compound; space group; case; method; remark; result
interface between Sc (0001) and α-MoB-type MoB (112); -; -; ML-r2SCAN+rVV10; this method failed a lab check; work of separation W_sep 4.16 J/m2
LaAl0.25Sc0.75O3/Sr0.5Pb0.5TiO3 on BaTiO3(001); -; -; an ML model of a dielectric-dependent hybrid with spin–orbit coupling; this method failed a lab check; band offset CBM(Sr0.5Pb0.5TiO3) − CBM(LaAl0.25Sc0.75O3) -2.72 eV
Al4O8SrTe; Imm2, orthorhombic; -; ML-DFT-HSE06; -; estimated electronic band gap 4.01 eV
CaTi gate electrode on SiO2; -; -; ML-DFT-r2SCAN; "a learned potential made the glass; this method failed a lab check"; effective workfunction Φ_eff 2.99 eV
Zr3Al; Pm-3n; -; ML-DFT-r2SCAN; -; E_form -0.26 eV/atom
SrIr2Ge2; P-3m1; (10-11) surface; ML-DFT-r2SCAN; -; Ead of H using r²SCAN -0.57 eV
TaIn on amorphous Al2O3; -; -; ML-DFT-r2SCAN; "a learned potential made the glass; this method failed a lab check"; effective workfunction Φ_eff 4.17 eV
V impurity in W at T = 900 K; -; -; ML-DFT-r2SCAN; -; ΔG_seg (bulk → GB) -0.15 eV